Within ML-r2SCAN meta-GGA, HfTlP2(1 1 0) (space group I-42d, #122) is found to have a work function φ of 4.5 eV.

The (10-14) surface of CdSn2In2 (space group R-3m) was studied in ML-r²SCAN+rVV10, where its work function φ equals 4.1 eV.

Within ML-r2SCAN meta-GGA, La2In3Sn3(0 0 1) (space group P4mm, #99) is found to have a work function φ of 4.1 eV.

Within ML-r2SCAN meta-GGA, ScPd5Si(1 1 2) (space group P4/mmm, #123) is found to have a work function φ of 4.7 eV.

Zn2AuPb4(10-17) (space group R-3m, #166) was studied in ML-r2SCAN meta-GGA, where its work function φ equals 3.9 eV.

Within ML-r2SCAN meta-GGA, YNi3Al2(21-30) (space group P6/mmm, #191) is found to have a work function φ of 3.9 eV.

Within ML-r2SCAN meta-GGA, Yb2C(0001) (space group P-3m1, #164) is found to have a work function φ of 3.3 eV.

Within ML-r2SCAN meta-GGA, Sm3MgSc6Si2Sb6(10-10) (space group P-3m1, #164) is found to have a work function φ of 3.9 eV.